Surrogate-model predictions for real and hypothetical materials (not calculations):

| Compound | Space group | System | Theory | Remark | Result |
|---|---|---|---|---|---|
| Pd2TiS6 | No. 146 | - | ML-r²SCAN | - | predicted energy gap 0.33 eV |
| Mn2MgTeSe4 | I-42m | Mn migration by the vacancy mechanism, charge: 1, path: the easiest | ML-r2SCAN on a learned potential's paths | - | diffusion energy barrier 0.64 eV |
| LiNbSe2 | No. 194 | Mg_Li center, at the chemical potential limit most favorable to the defect | ML-r2SCAN+rVV10 with HSE06 band edges | further charges may be stable | defect formation energy at mid-gap 0.46 eV |
| TaMnNi2Pd12 | No. 99 | - | ML-r²SCAN | - | bulk modulus 184 GPa |
| TaRe3C2 | P-6m2 | - | ML-r²SCAN | without LO-TO splitting | highest-frequency Γ mode without LO–TO splitting 649 cm^-1 |
| bilayer ScOBr | - | - | ML-r2SCAN+rVV10 | this method failed a lab check | reversible work of separation per unit interface area 0.213 J/m2 |
| MgCo2SbO6 | No. 146 | - | ML-HSE06 | - | predicted energy gap 3.77 eV |
| ScTaO4 | Pnc2 | Ir on Ta's site | ML-DD-RSH-CAM | further charges may be stable | E(+1/0) - E_VBM 1.57 eV |
| β-Al1.5In0.25Ga0.25O3–β-Al0.5In0.25Ga1.25O3 heterointerface, coherently strained to (−201)-oriented β-Al0.5In0.25Ga1.25O3 | - | - | an ML model of a dielectric-dependent hybrid + spin-orbit coupling | this method failed a lab check | valence-band offset (first layer minus the second layer) -0.34 eV |
| CsVN2 | No. 227 | - | ML-r2SCAN, quasi-harmonic to first order | - | direction-averaged linear expansion coefficient α_L(300 K) computed with the r2SCAN functional 2.7 ppm/K |
| (311)-oriented AlPd2 surface | No. 227 | - | ML-r²SCAN | - | E_surf 1.43 J/m2 |
| Ge3P4 | No. 215 | Ge_P center | ML-DD-RSH-CAM | further charges may be stable | E(+1/0) - E_VBM 0.27 eV |
| Ni9AlSi2 | No. 123 | - | ML-r²SCAN | - | predicted energy gap 0.00 eV |
| amorphous Ta52Al12Se36 | - | - | ML-r2SCAN with HSE06's shift | a learned potential made the glass; this method failed a lab check | predicted Tauc gap 2.41 eV |
| Rh3Al on top of a-HfO2 | - | - | ML-r²SCAN | a learned potential made the glass; this method failed a lab check | effective work function of the metal on the dielectric 4.42 eV |
| Sr2ZnBiSb | No. 59 | - | ML-r2SCAN+rVV10 | - | formation energy per atom -0.91 eV/atom |
| MnCr2Se3S | No. 8 | - | ML-r²SCAN | - | shear modulus G 39.8 GPa |
| Zr15Al2Cr4Sn3 | No. 167 | - | ML-r²SCAN | - | shear modulus G 50 GPa |
| La6Mg23S | No. 12 | - | ML-r²SCAN | - | shear modulus G 22.4 GPa |
| amorphous Pb55Si29La12Al4 oxide | - | - | ML-r²SCAN | a learned potential made the glass | low-frequency dielectric constant 16.1 |
| Ba6Mn2Zn2S5O5 | P1 | - | ML-r²SCAN | - | low-frequency dielectric constant 15.2 |
| Mn8Ge3As3 | No. 26 | - | ML-r²SCAN | - | bulk modulus 69 GPa |
| Zn0.82Ga0.11Te0.07O1.12 glass | - | - | ML-r2SCAN+rVV10 | a learned potential made the glass | E-modulus 86 GPa |
| Li3SbSe4 | No. 31 | - | ML-r2SCAN+rVV10 | - | effective mass of electrons 0.97 m0 |